Estimates for ideal, clean interfaces

Within ML-r2SCAN+rVV10, P63/mmc TiSe(10-10) on P-6m2 MoC(11-20) is found to have an ideal work of separation of 2.39 J/m².
Fm-3m InTe(110) on Fm-3m Co(100) was studied in ML-r2SCAN+rVV10, where its ideal work of separation equals 2.06 J/m².
the I4/mcm dinickel boride (211)/C2/m niobium ditelluride (20$\bar{1}$) interface was studied in ML-r2SCAN+rVV10, where its ideal work of separation equals 1.34 J/m².
the Fm$\bar{3}$m Co$_{2}$MnGa(111)/I4/mcm barium ditelluride (101) interface was studied in ML-r2SCAN+rVV10 (remark: this method failed a lab check: work of separation), where its ideal work of separation equals 2.24 J/m².
the interface between palladium(001) and TiAl-terminated Ti$_{3}$AlC(111) was studied in ML-r2SCAN+rVV10 (remark: this method has passed no lab check, and failed one on pairs that react), where its ideal work of separation equals 5.18 J/m².
the Cmcm tantalum monoboride (010)/Imma Ca$_{3}$GeO(121) interface was studied in ML-r2SCAN+rVV10 (remark: this method failed a lab check: work of separation), where its ideal work of separation equals 1.59 J/m².
P-3m1 Ge2As2Te5(0001) on Fm-3m NaBr(100) was studied in ML-r2SCAN+rVV10, where its ideal work of separation equals 0.21 J/m².
the P6$_{3}$/mmc vanadium aluminum carbide (0001)/C2/c gadolinium niobate (110) interface was studied in ML-r2SCAN+rVV10 (remark: this method failed a lab check: work of separation), where its ideal work of separation equals 2.06 J/m².
the Pm$\bar{3}$m TmIn$_{3}$(110)/Fm$\bar{3}$m manganese(II) oxide (100) interface was studied in ML-r2SCAN+rVV10 (remark: this method failed a lab check: work of separation), where its ideal work of separation equals 1.22 J/m².
the P6$_{3}$/mmc PtSn(10$\bar{1}$0)/Pm$\bar{3}$m SrHg(110) interface was studied in ML-r2SCAN+rVV10, where its ideal work of separation equals 2.02 J/m².
P-62m TaN(10-10) on R-3 Pd20Te7(11-20) was studied in ML-r2SCAN+rVV10, where its ideal work of separation equals 3.22 J/m².
Within ML-r2SCAN+rVV10, I41md NbAs(001) on R-3c AlF3(01-12) (remark: this method failed a lab check: work of separation) is found to have an ideal work of separation of 1.07 J/m².